Within ML-r²SCAN, B₄La₃Sn₂ (C2/m) is found to have an interband imaginary permittivity ε″ at 0.75 eV of 20.6.
Within ML-r2SCAN+rVV10, NaTe₁₀Ti₅ (P3) is found to have an interband imaginary permittivity ε″ at 0.75 eV of 13.6.
Within ML-r²SCAN, CoSnTm (P-62m) is found to have an interband imaginary permittivity ε″ at 0.75 eV of 20.6.
Within ML-r²SCAN, GaSi₂Sr₂ (Immm) is found to have an interband imaginary permittivity ε″ at 0.75 eV of 14.5.
Pd₂SiSr (R-3m) was studied in ML-r²SCAN, where its interband imaginary permittivity ε″ at 0.75 eV equals 4.90.
Cu₂Pt₆Sc₄Y₃Zn (I-4m2) was studied in ML-r²SCAN, where its interband imaginary permittivity ε″ at 0.75 eV equals 53.
Within ML-r²SCAN, Y4Hf6Ti15In9Ga6 (Immm) is found to have an interband imaginary permittivity ε″ at 0.75 eV of 39.9.
Within ML-r²SCAN, B₂Co₁₉Cr₂₈Nb₁₀ (Imm2) is found to have an interband imaginary permittivity ε″ at 0.75 eV of 62.
Within ML-r²SCAN, Al₂PtY (Cmcm) is found to have an interband imaginary permittivity ε″ at 0.75 eV of 23.5.
Within ML-r²SCAN, La2Rh4Ta3As (Fdd2) is found to have an interband imaginary permittivity ε″ at 0.75 eV of 42.9.
Within ML-r²SCAN, PdP2 (Pnnm) is found to have an interband imaginary permittivity ε″ at 0.75 eV of 5.03.
AlCu₃Ir₄Y₂ (P-4m2) was studied in ML-r²SCAN, where its interband imaginary permittivity ε″ at 0.75 eV equals 47.6.
Within ML-r²SCAN, Ga₇SnSr₂ (P-4m2) is found to have an interband imaginary permittivity ε″ at 0.75 eV of 26.2.
Within ML-r²SCAN, AuSnY₂ (Fm-3m) is found to have an interband imaginary permittivity ε″ at 0.75 eV of 25.4.
Pr₂Sb₂Sc (P-3m1) was studied in ML-r²SCAN, where its interband imaginary permittivity ε″ at 0.75 eV equals 18.5.
Within ML-r²SCAN, Fe₃Si₄Zn₄ (Immm) is found to have an interband imaginary permittivity ε″ at 0.75 eV of 26.0.